β-Al1.25In0.5Ga0.25O3/β-In0.5Al1.5O3 heterojunction on a (001) β-Ga2O3 substrate
functional: an ML model of a dielectric-dependent hybrid+SOC
remark: this method failed a lab check
electron barrier from the first layer into the second: 0.37 eV

Mn2TcS4 in P4122
functional: ML-r²SCAN
hole mass: 2.74 m_e

Ni7At8 (311) in #225
functional: ML-RPBE
adsorption energy of H by RPBE: -0.05 eV

K3TcO2(ZrBr)4 in P-1
functional: ML-r²SCAN
electronic permittivity: 7.28

Cd2UF8 in #65
functional: ML-HSE
estimated band gap: 3.43 eV

Tl6InNi3PtSe3 (10-14) in #166
functional: an ML model of the study of adsorption in HSE06 (starting from r2SCAN's structures)
adsorption energy of CO by HSE06: -1.32 eV

a-Si0.88Mg0.12O1.88
functional: ML-r2SCAN+rVV10
remark: a learned potential made the glass
density: 2.31 g/cm³

film of Rb2HgO2(001) [I4/mmm] on Lu2SiO5(10-1) [C2/c]
functional: ML-r2SCAN+rVV10
remark: this method failed a lab check
work of separation: 0.58 J/m²

La3CoCu3PPb2 (221) in #65
functional: ML-r²SCAN
work function: 3.41 eV

C2/m CuAl(001) on Fm-3m LiF(100)
functional: ML-r2SCAN+rVV10 with HSE06 band edges
remark: this method failed a lab check
electron barrier: 4.83 eV

RbK3B2O5 in Cm
functional: ML-r²SCAN
hole mass: 9.3 m_e

Ca dissolved in Ir at 600 K
functional: ML-r²SCAN
free energy of segregation to grain boundaries: -1.50 eV

Zn3Sn in #221
functional: ML-r²SCAN
estimated band gap: 0.00 eV

film of Co2MnGa(100) [Fm-3m] on K3OI(100) [Pm-3m]
functional: ML-r2SCAN+rVV10
remark: this method failed a lab check
work of separation: 1.52 J/m²

Sr3Co4Te7 in C2/m, (100) surface
functional: ML-r2SCAN+rVV10
work function: 4.33 eV

NaLiTl2Cd4Te8 in #2
functional: ML-r2SCAN+rVV10
remark: without LO-TO splitting
top optical phonon: 274 cm⁻¹